{"formula": "ScErN₂", "sg": "P6₃/mmc, hexagonal", "case": "neutral vacancy on the nitrogen sublattice (V_N), N-rich growth conditions", "xc": "ML-r²SCAN", "E_form [eV]": 3.21}
{"formula": "Si9Ge6Ru5", "sg": "Cmce", "case": "neutral Ru vacancy, Ru-rich", "xc": "ML-r²SCAN", "E_form [eV]": 3.16}
{"formula": "FeCdO₃", "sg": "Pnma, orthorhombic", "case": "neutral vacancy on the oxygen sublattice (V_O), O-rich growth conditions", "xc": "ML-r²SCAN", "E_form [eV]": 0.96}
{"formula": "MnTiO4", "sg": "P2/c", "case": "neutral O vacancy, O-rich", "xc": "ML-r²SCAN", "E_form [eV]": 2.79}
{"formula": "Mg5Te4Se", "sg": "I-4", "case": "neutral Mg vacancy, Mg-rich", "xc": "ML-r2SCAN+rVV10", "E_form [eV]": 4.50}
{"formula": "Sn₃AuRb", "sg": "I4mm, tetragonal", "case": "neutral vacancy on the tin sublattice (V_Sn), Sn-rich growth conditions", "xc": "ML-r²SCAN", "E_form [eV]": 0.77}
{"formula": "AlCuNi₂", "sg": "Pmma, orthorhombic", "case": "neutral vacancy on the nickel sublattice (V_Ni), Ni-rich growth conditions", "xc": "ML-r²SCAN", "E_form [eV]": 1.30}
{"formula": "K₄Ge₃Si₂₀", "sg": "Pm3̄n, cubic", "case": "neutral vacancy on the silicon sublattice (V_Si), Si-rich growth conditions", "xc": "ML-r²SCAN", "E_form [eV]": 2.35}
{"formula": "BaGeIr₆Pt₂Rh", "sg": "P4mm, tetragonal", "case": "neutral vacancy on the rhodium sublattice (V_Rh), Rh-rich growth conditions", "xc": "ML-r²SCAN", "E_form [eV]": 1.38}
{"formula": "TaAgFr₂Te₄", "sg": "Fddd, orthorhombic", "case": "neutral vacancy on the silver sublattice (V_Ag), Ag-rich growth conditions", "xc": "ML-r²SCAN", "E_form [eV]": 1.28}
{"formula": "La₄AsZr₃", "sg": "Pm3̄m, cubic", "case": "neutral vacancy on the zirconium sublattice (V_Zr), Zr-rich growth conditions", "xc": "ML-r²SCAN", "E_form [eV]": 0.79}
{"formula": "IrNi₆Mn", "sg": "P4/mmm, tetragonal", "case": "neutral vacancy on the nickel sublattice (V_Ni), Ni-rich growth conditions", "xc": "ML-GGA-PBEsol", "E_form [eV]": 1.60}
{"formula": "Ga₃₉CdN₄₀", "sg": "I4̄, tetragonal", "case": "neutral vacancy on the nitrogen sublattice (V_N), N-rich growth conditions", "xc": "ML-r²SCAN", "E_form [eV]": 0.38}
{"formula": "NiCo₃B₄", "sg": "I4/mmm, tetragonal", "case": "neutral vacancy on the cobalt sublattice (V_Co), Co-rich growth conditions", "xc": "ML-r²SCAN", "E_form [eV]": 1.27}
{"formula": "HoTm7Ag7Pb7", "sg": "P21/m", "case": "neutral Ag vacancy, Ag-rich", "xc": "ML-r²SCAN", "E_form [eV]": 0.52}
{"formula": "Pd₇Nb", "sg": "I4/mmm, tetragonal", "case": "neutral vacancy on the niobium sublattice (V_Nb), Nb-rich growth conditions", "xc": "ML-r²SCAN", "E_form [eV]": 3.22}
{"formula": "Co₂Ba₂O₅", "sg": "Pnma, orthorhombic", "case": "neutral vacancy on the oxygen sublattice (V_O), O-rich growth conditions", "xc": "ML-r2SCAN+U", "E_form [eV]": 2.32}
{"formula": "Zr₃C", "sg": "R3m, rhombohedral", "case": "neutral vacancy on the carbon sublattice (V_C), C-rich growth conditions", "xc": "ML-r²SCAN", "E_form [eV]": 2.50}
{"formula": "Be12Sb4O21", "sg": "Imm2", "case": "neutral O vacancy, O-rich", "xc": "ML-r2SCAN+U", "E_form [eV]": 3.39}
{"formula": "bcc vanadium", "case": "neutral monovacancy (v_V), V-rich growth conditions", "xc": "ML-r²SCAN", "E_form [eV]": 2.66}
{"formula": "Mo₃TiC₄", "sg": "Pm3̄m, cubic", "case": "neutral vacancy on the carbon sublattice (V_C), C-rich growth conditions", "xc": "ML-r²SCAN", "E_form [eV]": -0.71}
{"formula": "Li2HfN2", "sg": "P63/mmc", "case": "neutral N vacancy, N-rich", "xc": "ML-r²SCAN", "E_form [eV]": 4.18}
{"formula": "tungsten mononitride (WN)", "sg": "P6₃/mmc, hexagonal", "case": "neutral vacancy on the tungsten sublattice (V_W), W-rich growth conditions", "xc": "ML-r²SCAN", "E_form [eV]": -0.77}
{"formula": "Ni₁₄Al₄MnNa", "sg": "P4/mmm, tetragonal", "case": "neutral vacancy on the manganese sublattice (V_Mn), Mn-rich growth conditions", "xc": "ML-r²SCAN", "E_form [eV]": 2.23}
{"formula": "Gd₂Ca₄Si₂O₁₁", "sg": "C2, monoclinic", "case": "neutral vacancy on the oxygen sublattice (V_O), O-rich growth conditions", "xc": "ML-r²SCAN", "E_form [eV]": 6.25}
{"formula": "Al₈Rh₂LaSi₂", "sg": "Cmcm, orthorhombic", "case": "neutral vacancy on the rhodium sublattice (V_Rh), Rh-rich growth conditions", "xc": "ML-r²SCAN", "E_form [eV]": 4.00}
{"formula": "NpBaRb₂Te₄", "sg": "P2/m, monoclinic", "case": "neutral vacancy on the tellurium sublattice (V_Te), Te-rich growth conditions", "xc": "ML-r2SCAN+rVV10", "E_form [eV]": 2.55}
{"formula": "AlGaLa₂O₆", "sg": "R3̄, rhombohedral", "case": "neutral vacancy on the oxygen sublattice (V_O), O-rich growth conditions", "xc": "ML-r²SCAN", "E_form [eV]": 6.00}
{"formula": "B₂SSe₂", "sg": "R3̄m, rhombohedral", "case": "neutral vacancy on the sulfur sublattice (V_S), S-rich growth conditions", "xc": "ML-r2SCAN+D4", "E_form [eV]": 3.13}
{"formula": "Zn₂Pt₁₀Ca", "sg": "Fmmm, orthorhombic", "case": "neutral vacancy on the zinc sublattice (V_Zn), Zn-rich growth conditions", "xc": "ML-r²SCAN", "E_form [eV]": 2.00}
{"formula": "InNaP₂Se₆", "sg": "P3̄1c, trigonal", "case": "neutral vacancy on the indium sublattice (V_In), In-rich growth conditions", "xc": "ML-r2SCAN+rVV10", "E_form [eV]": 3.92}
{"formula": "V₃TiGe₄", "sg": "Pm3̄m, cubic", "case": "neutral vacancy on the titanium sublattice (v_Ti), Ti-rich growth conditions", "xc": "ML-r²SCAN", "E_form [eV]": 1.72}